These calculated values have been blurred a little, so none is exact.

The approximate HSE06 value of the complex binding energy (energy released on pairing) for neutral pair from neutral constituents for the fluorine–nitrogen complex (FO–NO) in quartz (SiO$_2$) (P3$_2$21, trigonal) (remark: F_O–N_O(0) has rearranged away from the named sites; the host may rearrange around F_O(0)) is 4.9 eV.
In this work, the complex binding energy (energy released on pairing) for neutral pair from neutral constituents for the tantalum–nitrogen complex (Ta$_{Hf}$–N$_{i}$) in baddeleyite-type HfO$_2$ (remark: Ta_Hf–N_i can rearrange into a lower defect; N_i can rearrange into a lower defect) at the approximate HSE06 level is 2.4 eV.
System: a complex of germanium substituting for silicon and vanadium substituting for silicon in 4H-SiC (P6$_3$mc, hexagonal); functional: approximate HSE06; complex binding energy (energy released on pairing) for neutral pair from neutral constituents: -0.18 eV.
The value we adopt for the approximate HSE06 complex binding energy (energy released on pairing) for neutral pair from neutral constituents of the sulfur–fluorine complex (S$_{N}$–F$_{i}$) in wurtzite GaN (P6$_3$mc, hexagonal) (remark: F_i can rearrange into a lower defect) is 2.83 eV.
With the approximate HSE06 functional, the complex binding energy (energy released on pairing) for neutral pair from neutral constituents for the sulfur–tin complex (SO–SnSi) in alpha-quartz SiO$_2$ works out to 1.0 eV.
Checked the approximate HSE06 complex binding energy (energy released on pairing) for neutral pair from neutral constituents for the gallium–vacancy complex (GaZn–VIn) in monoclinic InGaZnO$_4$ (P2/m, monoclinic, ordered mixed crystal) (remark: Ga_Zn–v_In(0) can rearrange into a lower defect; Ga_Zn–v_In can rearrange into a lower defect; the host may rearrange around v_In(0)) and got 1.81 eV.
Approximate HSE06 complex binding energy (energy released on pairing) for neutral pair from neutral constituents for O on S's site next to interstitial H in 2H-WS2 (P63/mmc): about 0.68 eV.
Q: What is the approximate HSE06 complex binding energy (energy released on pairing) for neutral pair from neutral constituents for the magnesium–oxygen complex (MgSi–ON) in β-Si$_3$N$_4$ (P6$_3$/m, hexagonal) (remark: the host may rearrange around O_N(0))? A: about 4.83 eV.
